Surrogate-model predictions

Crystal & Functional & Remark & Work of separation [J m⁻²] \\
\hline
I41/a BaMoO4(101) on Pnma SrZnO2(001) & surrogate r2SCAN+rVV10 & - & 0.84 \\
cubic HfN(100) on orthorhombic CuTe(001) & surrogate r2SCAN+rVV10 & - & 1.43 \\
trigonal AlPO4(10-10) on rhombohedral MnTiO3(01-12) & surrogate r2SCAN+rVV10 & - & 1.33 \\
TiSi2(111) (Fddd) on AlB2-type YSi2(10-11) & surrogate r2SCAN+rVV10 & - & 1.63 \\
orthorhombic Cu2SnTe3(101) on cubic LuMg(100) & surrogate r2SCAN+rVV10 & - & 2.57 \\
trigonal IrGe4(10-11) on tetragonal ZnF2(100) & surrogate r2SCAN+rVV10 & this method failed a lab check: work of separation & 0.48 \\
L10 MnPt(001) on hexagonal Pt2Si3(10-10) & surrogate r2SCAN+rVV10 & - & 3.24 \\
orthorhombic Mo2C(101) on rhombohedral Sr2NI(0001) & surrogate r2SCAN+rVV10 & this method failed a lab check: work of separation & 0.64 \\
trigonal ZrTe2(0001) on cubic YIr2(111) & surrogate r2SCAN+rVV10 & - & 1.81 \\
hexagonal Sr(0001) on hcp Er(10-11) & surrogate r2SCAN+rVV10 & - & 1.38 \\
orthorhombic CsCuO(100) on cubic Ca3SnO(110) & surrogate r2SCAN+rVV10 & - & 0.7 \\
fcc Pd(111) on hexagonal AuSn(0001) & surrogate r2SCAN+rVV10 & - & 2.93 \\